Rough figures, taken from calculations and perturbed at random.

We consider the As-Ge pair (AsC–GeC) in carbon (C) (Fd3̄m, cubic), for which the approximate HSE06 binding energy (positive if they attract) (As_C(+1) + Ge_C(0) → As_C–Ge_C(+1)) is about -1.85 eV.
Within the approximate r2SCAN approximation, the binding energy (positive if they attract) (Cl_Se(+1) + Ta_W(-1) → Cl_Se–Ta_W(0)) for the Cl-Ta pair (ClSe–TaW) in 2H-tungsten diselenide takes the value about 0.96 eV.
Checked the approximate r2SCAN binding energy (positive if they attract) (H_i(+1) + H_i(+1) → H_i–H_i(+2)) for the H-H pair (Hᵢ–Hᵢ) in theta-alumina (C2/m, monoclinic) and got about -0.2 eV.
The approximate HSE06 prediction for the binding energy (positive if they attract) (Si_Ge(0) + Y_Ge(-1) → Si_Ge–Y_Ge(-1)) of the Si-Y pair (SiGe–YGe) in quartz-type germanium dioxide (remark: Si_Ge–Y_Ge can rearrange into a lower defect; Y_Ge can rearrange into a lower defect) is about 0.57 eV.
System: the Ca-vacancy pair (CaZr–VO) in baddeleyite (zirconia) (remark: the host may rearrange around Ca_Zr–v_O(+2); a lower state of Ca_Zr–v_O(+2) may be missing; the host may rearrange around Ca_Zr(0)); functional: approximate HSE06; binding energy (positive if they attract) (Ca_Zr(0) + v_O(+2) → Ca_Zr–v_O(+2)): 0.6 eV.
We consider La on Zr's site next to interstitial H in ZrSiO4 (I41/amd), for which the approximate HSE06 binding energy (positive if they attract) (Fermi level at mid-gap) is 0.6 eV.
[approximate PBE0] The binding energy (positive if they attract) (Cl_O(+1) + Zr_Ga(+1) → Cl_O–Zr_Ga(+2)) for Cl on O's site next to Zr on Ga's site in beta-Ga2O3 (C2/m) is -0.4 eV.
For interstitial O next to interstitial O in monoclinic ZrO2 (P21/c), the binding energy (positive if they attract) (Fermi level at mid-gap) expected from approximate HSE06 is -0.11 eV.
